# ML estimates for possibly hypothetical materials (not simulated directly)

We ran ML-r²SCAN on amorphous (SiO$_2$)$_{0.701}$(Al$_2$O$_3$)$_{0.279}$(La$_2$O$_3$)$_{0.019}$ (remark: a learned potential made the glass) and found that its predicted energy gap including band tails is 4.4 eV. We ran ML-r2SCAN+D3 on amorphous Ge30Se11Te59 (remark: a learned potential made the glass) and found that its predicted bandgap energy with band tails omitted is 1.0 eV. We ran ML-HSE on amorphous La42Si28Y22Sr8 oxynitride with 31% N (remark: a learned potential made the glass) and found that its predicted energy gap including band tails is 3.7 eV. When amorphous Ga$_{22}$Ge$_{11}$As$_{31}$Se$_{36}$ (at.%) is calculated with ML-r2SCAN+D3 (remark: a learned potential made the glass), the predicted bandgap energy with band tails omitted is 1.6 eV.